Surrogate-model predictions for known or invented materials (not first-principles results).

trigonal Ga3CuTi2 (space group P3m1, #156) by ML-DFT (r2SCAN) -> formation energy -0.4 eV/atom
tetragonal BaLi2SiTe4 (1 1 1) surface (space group I-42m, #121), from the bulk band edges by ML-hybrid DFT (HSE06) -> ionization potential 4.8 eV
Ga9CuW3 (space group Pm-3n) by ML-DFT (r2SCAN) -> resistivity ρ at 300 K 49 uOhm cm
orthorhombic SnNi2Sb (1 0 2) surface (space group Pmmn, #59) by ML-DFT (r2SCAN) -> r²SCAN ΔE_ads(C) 3.4 eV
monoclinic Hf2BiPrO7 (space group P2_1, #4) by ML-DFT (r2SCAN) -> K0 130 GPa
amorphous La64Co36 oxide by ML-r2SCAN+rVV10 (remark: a learned potential made the glass) -> formation energy per atom -3.1 eV/atom
GeP (space group C2/m), interstitial O by an ML model of the study of a defect (r2SCAN+rVV10, against HSE06's band edges) (remark: further charges may be stable) -> ΔEf of the defect at midgap under optimal growth conditions for its formation 1.2 eV
orthorhombic TiCs2S3 (1 1 1) surface (space group Cmcm, #63) by ML-r2SCAN+rVV10 -> ionization potential 4.4 eV
monoclinic Np3CeNa8S12 (space group C2/m, #12) by ML-r2SCAN+D4 -> formation energy -1.8 eV/atom
monoclinic Bi3SbSe6 (space group Cm, #8) by ML-r2SCAN+rVV10 -> formation energy -0.4 eV/atom
monoclinic AuTiP (1 0 3) surface (space group P2_1/m, #11) by ML-RPBE -> adsorption energy of NH calculated with the RPBE functional -0.2 eV
MnPdPt2O6 (space group Pnma), at 300 K by ML-r2SCAN+U -> lattice thermal conductivity without isotope scattering 21 W m⁻¹ K⁻¹
SrZnGa2S5 (space group P21) by ML-DFT (r2SCAN) -> modulus of rigidity (G) 23 GPa
rhombohedral Sb2Te3(0001) grown on NiAs-type RhTe(10-10) by ML-r2SCAN+rVV10 (remark: this method failed a lab check) -> separation work 0.4 J m-2
Sm2Ni2In (space group Cmmm), (151) surface by ML-DFT (r2SCAN) -> work function Φ 3.4 eV
Ba0.5Sr0.5TiO3/KTa0.5Nb0.5O3 on Ba0.5Pb0.5SnO3(001) by an ML model of a dielectric-dependent hybrid + SOC (remark: this method failed a lab check) -> conduction band step from Ba0.5Sr0.5TiO3 to KTa0.5Nb0.5O3 -0.2 eV
Si(001)/Mo2B interface by ML-DFT (r2SCAN) -> interface energy E_int 1.3 J m-2
PoSe2 (space group C2221), interstitial Cr by ML-r2SCAN with HSE06 band edges (remark: further charges may be stable) -> ε(+/0) − Ev 0.8 eV
La2Pd2O5 (space group P42/m), N on O's site by ML-r2SCAN with HSE06 band edges (remark: further charges may be stable) -> ε(+/0) − Ev 0.6 eV
ScPdNiIr (space group Cm) by ML-DFT (r2SCAN) -> formation energy -0.6 eV/atom
tetragonal B5C3Cl4 (space group P4_122, #91), neutral chlorine vacancy, Cl-rich by ML-DFT (r2SCAN) -> defect formation energy 3.7 eV
UGeTe (space group P4/nmm) by ML-r2SCAN+rVV10 -> ωp 2.3 eV
P63/mmc Sm(0001) on Pna21 CdP2(100) by ML-r2SCAN+rVV10 (remark: this method failed a lab check) -> separation work 2.0 J m-2
tetragonal ZnSnAs2(110) grown on tetragonal AlInAs2(100) [zincblende (110)], fit 2 by ML-r2SCAN+rVV10 (remark: this method failed a lab check) -> separation work 1.8 J m-2
In0.3125Ga0.6875Sb/Cd0.3125Mg0.6875Se heterojunction, coherently strained to (001)-oriented AlP0.0625Sb0.9375 by ML-HSE06 + SOC (remark: this method failed a lab check) -> valence band step from Cd0.3125Mg0.6875Se to In0.3125Ga0.6875Sb 2.1 eV
a-Si-Y-Mg-O-N (cation ratio Si:Y:Mg = 50:43:7, N/(N+O) = 0.24) by ML-hybrid DFT (HSE06) (remark: a learned potential made the glass) -> estimated energy gap including band tails 4.5 eV
trigonal Ga18PbSr17Se18S27 (space group P3m1, #156) by ML-hybrid DFT (HSE06) -> estimated bandgap 1.9 eV
monoclinic Ni12Fe36In4V3Hf9 (space group P2_1, #4) by ML-DFT (r2SCAN) -> ωp 2.1 eV
HfSn gate electrode on HfO2 by ML-DFT (r2SCAN) (remark: a learned potential made the glass) -> work per unit area to separate the interface without relaxation 1.9 J m-2
triclinic C20H23P3O6S2 (space group P1, #1) by ML-r2SCAN+rVV10 -> me* 8 m_0
hexagonal Zn2In3NiY3 (space group P-62m, #189) by ML-DFT (r2SCAN) -> K0 79 GPa
tetragonal GaAg2La2O2Te (space group P4mm, #99) by ML-DFT (r2SCAN) -> K0 68 GPa